formula & symmetry & case & method & remark & (+1/0) level relative to the valence band maximum [eV] \\
\hline
tristrontium tungstate (Sr3WO6) & R-3, no. 148 & Sb dopant on an O site (Sb_{O}) & ML-r2SCAN with HSE06 band edges & further charges may be stable & 3.12 \\